Surrogate-model predictions for possibly hypothetical materials (not simulated directly)

- amorphous 86SiO2·9ZrO2·5ZnO: ML-DFT-r2SCAN (remark: a learned potential made the glass) zero-frequency dielectric constant 4.7
- amorphous Al73Fe27 oxynitride with 29% N: ML-DFT-r2SCAN (remark: a learned potential made the glass) zero-frequency dielectric constant 11
- amorphous 50HfO2·38.9MgO·11.1Nb2O5: ML-DFT-r2SCAN (remark: a learned potential made the glass) zero-frequency dielectric constant 18
- amorphous Ti71B22Sr7 oxynitride with 10% N: ML-DFT-r2SCAN (remark: a learned potential made the glass) zero-frequency dielectric constant 22
- amorphous 65HfO2·19WO3·16ZrO2: ML-DFT-r2SCAN (remark: a learned potential made the glass) zero-frequency dielectric constant 18
- amorphous Sc50Ge14Si31Se5: ML-DFT-r2SCAN (remark: a learned potential made the glass) zero-frequency dielectric constant 17
- amorphous Hf49Al34La17 oxide: ML-DFT-r2SCAN (remark: a learned potential made the glass) zero-frequency dielectric constant 17
- amorphous Te18Se82: ML-DFT-r2SCAN (remark: a learned potential made the glass) zero-frequency dielectric constant 13
- amorphous Pb26In8Ge39Se27: ML-DFT-r2SCAN (remark: a learned potential made the glass) zero-frequency dielectric constant 31
- amorphous 94B2O3·6La2O3: ML-DFT-r2SCAN (remark: a learned potential made the glass) zero-frequency dielectric constant 4.7
- amorphous 59GeO2·41SnO2: ML-DFT-r2SCAN (remark: a learned potential made the glass) zero-frequency dielectric constant 10
- amorphous Sn40Co30Zn19Al11 oxide: ML-DFT-r2SCAN (remark: a learned potential made the glass) zero-frequency dielectric constant 14